Machine-learning estimates, not calculations

{"formula": "germanium-I", "case": "Ti-F pair (Ti_{Ge}–F_{i})", "xc": "surrogate HSE06", "binding energy (positive if they attract) (Ti_Ge(0) + F_i(+1) → Ti_Ge–F_i(+1)) [eV]": 0.63}
{"formula": "beta-gallium oxide", "case": "Lu-vacancy pair (Lu_{Ga}–V_{O})", "xc": "ML-predicted HSE06", "binding energy (positive if they attract) (between neutral defects) [eV]": -0.11}
{"formula": "corundum alumina", "sg": "R-3c, No. 167", "case": "migration of the Fe interstitial, q = +1", "xc": "ML-estimated r²SCAN", "migration barrier [eV]": 2.71}
{"formula": "bixbyite In2O3", "sg": "Ia-3", "case": "Be on In's site next to Mg on In's site", "xc": "surrogate HSE06", "binding energy (positive if they attract) (Fermi level at mid-gap) [eV]": 0.24}